Machine-learning estimates, not calculations

When Os(0001) deposited on CaCO3(10−14) (calcite type) is calculated with estimated r2SCAN+rVV10 (remark: this method failed a lab check: a work of adhesion's change between two substrates), the separation work is 0.9 J/m^2.
We ran estimated r2SCAN+rVV10 on Ta3Al2C(110) [P4132] on NiB(110) [Cmcm] and found that its ideal work of separation (W_sep) is 4.69 J/m^2.
We ran estimated r2SCAN+rVV10 on Mo3Ga(111) [Pm-3n] on Sc2O2S(0001) [P63/mmc] (remark: this method failed a lab check: work of separation) and found that its ideal work of separation (W_sep) is 1.89 J/m^2.
When Fd-3m Si(110) on P-4m2 Si3Ge(110) [diamond structure (100)] is calculated with estimated r2SCAN+rVV10, the ideal work of separation (W_sep) is 2.71 J/m^2.
We ran estimated r2SCAN+rVV10 on ScNi2(100) [Fd-3m] on V2AlC(0001) [P63/mmc] and found that its ideal work of separation (W_sep) is 4.41 J/m^2.
We ran estimated r2SCAN+rVV10 on Dy(10-10) [P63/mmc] on ScNi2(100) [Fd-3m] and found that its ideal work of separation (W_sep) is 3.14 J/m^2.
When HfH2(101) [I4/mmm] on W2B(001) [I4/mcm] is calculated with estimated r2SCAN+rVV10, the ideal work of separation (W_sep) is 4.12 J/m^2.
When Mo(110) [Im-3m] on Ni2In3(10-10) [P-3m1] is calculated with estimated r2SCAN+rVV10, the ideal work of separation (W_sep) is 3.39 J/m^2.